Machine-learning estimates, not calculations

Q: What does ML-estimated HSE06 give for Cl on O's site next to interstitial Li in β-Ga2O3 (C2/m)?
A: The association energy (positive = bound) for (Cl(O)–Liᵢ)•• formed from Cl(O)• + Liᵢ• is -0.35 eV.

Q: What does ML-predicted HSE06 give for Be on Si's site next to Bi on Si's site in diamond cubic Si (Fd-3m)?
A: The association energy (positive = bound) for EF at midgap is 1.23 eV.

Task: estimate the estimated HSE06 result for substitutional Al on the Ca site paired with substitutional P on the F site in CaF₂ (Fm-3m, #225).
Answer: association energy (positive = bound) for (Al(Ca)–P(F))′ formed from Al(Ca)• + P(F)′′ 2.82 eV

Task: estimate the surrogate HSE06 result for Sn on In's site next to interstitial K in bixbyite In2O3 (Ia-3).
Answer: association energy (positive = bound) for neutral defects -0.32 eV

Task: estimate the estimated HSE06 result for Sc on Si's site next to Sn on Si's site in alpha-quartz SiO2 (P3221).
Answer: association energy (positive = bound) for neutral defects 0.2 eV

Q: What does ML-predicted HSE06 give for substitutional Fe on the Al site paired with an Al vacancy defect in α-Al₂O₃ (R-3c, #167)?
A: The association energy (positive = bound) for neutral defects is 1.02 eV.

Task: estimate the ML-estimated HSE06 result for Cd on Zr's site next to Cd on Zr's site in monoclinic ZrO2 (P21/c).
Answer: association energy (positive = bound) for EF at the CBM -0.58 eV

Task: estimate the ML-HSE06 result for a Fe interstitial defect paired with a H interstitial defect in wurtzite ZnO.
Answer: association energy (positive = bound) for (Feᵢ–Hᵢ)• formed from Feᵢ× + Hᵢ• 0.25 eV

Task: estimate the ML-predicted HSE06 result for substitutional O paired with a N interstitial defect in diamond-cubic Ge.
Answer: association energy (positive = bound) for (O(Ge)–Nᵢ)′ formed from O(Ge)× + Nᵢ′ 1.86 eV

Task: estimate the ML-HSE06 result for substitutional Al on the Y site paired with substitutional Ta on the Y site in C-type Y₂O₃.
Answer: association energy (positive = bound) for neutral defects 0.38 eV

Q: What does surrogate HSE06 give for Zr on Si's site next to a vacancy of Si in Si2N2O (Cmc21)?
A: The association energy (positive = bound) for (Zr(Si)–Vac(Si))• formed from Zr(Si)× + Vac(Si)• is 1.59 eV.

Q: What does ML-HSE06 give for substitutional Mn on the Si site paired with substitutional Sn on the Si site in ZrSiO₄ (I4₁/amd, #141)?
A: The association energy (positive = bound) for (Mn(Si)–Sn(Si))••• formed from Mn(Si)••• + Sn(Si)× is -0.04 eV.

Task: estimate the estimated HSE06 result for substitutional As on the S site paired with an O interstitial defect in cubic ZnS.
Answer: association energy (positive = bound) for (As(S)–Oᵢ)× formed from As(S)× + Oᵢ× 0.55 eV

Task: estimate the ML-HSE06 result for substitutional P on the Si site paired with substitutional Zn on the C site in 4H-SiC (P6₃mc, #186).
Answer: association energy (positive = bound) for (P(Si)–Zn(C))× formed from P(Si)• + Zn(C)′ 1.5 eV

Task: estimate the ML-estimated HSE06 result for Y on Hf's site next to Zr on Hf's site in HfZrO4 (Pc) (an ordered alloy).
Answer: association energy (positive = bound) for EF at the CBM -0.21 eV

Task: estimate the surrogate HSE06 result for substitutional Fe on the Al site paired with an O interstitial defect in wurtzite AlN.
Answer: association energy (positive = bound) for neutral defects 0.3 eV